ML estimates for possibly hypothetical materials.

Compound & Symmetry & System & Theory & Remark & Result \\
\hline
MgZrSb$_2$(01-11) slab & P-3m1 & - & ML-DFT (r2SCAN) & - & E$_{vac}$ − E$_F$ 4.15 eV \\
Cs7(CN)I6 & R3 & - & ML-DFT (r2SCAN) & - & ΔH$_f$ -1.43 eV/atom \\
Ti$_5$Co$_4$Si$_2$Pd & P-62c & - & ML-DFT (r2SCAN) & - & ΔH$_f$ -0.56 eV/atom \\
YSc2B6 & P6/mmm & (10-10) surface & ML-DFT (r2SCAN) & - & E$_{vac}$ − E$_F$ 3.10 eV \\
C$_8$H$_7$O$_9$Sc & P-1 & - & ML-r2SCAN+rVV10 & - & hole effective mass 7.2 m_e \\
La$_4$TbAl$_{15}$ & R-3m & - & ML-DFT (r2SCAN) & - & ΔH$_f$ -0.45 eV/atom \\
LaLu$_{0.75}$Al$_{0.25}$O$_3$–Na$_{0.5}$Ag$_{0.5}$Nb$_{0.25}$Sb$_{0.75}$O$_3$ heterointerface on a (001) SrSnO$_3$ substrate & - & - & an ML model of a dielectric-dependent hybrid + spin-orbit coupling & this method failed a lab check & valence band offset (LaAl$_{0.25}$Lu$_{0.75}$O$_3$ relative to Na$_{0.5}$Ag$_{0.5}$Nb$_{0.25}$Sb$_{0.75}$O$_3$) 0.17 eV \\
film of ZnFe$_2$O$_4$ (110) on rhombohedral Al$_2$O$_3$ (01-12), coincidence cell 2 & - & - & ML-r2SCAN+rVV10 & this method failed a lab check & work of separation W$_{sep}$ 1.78 J/m² \\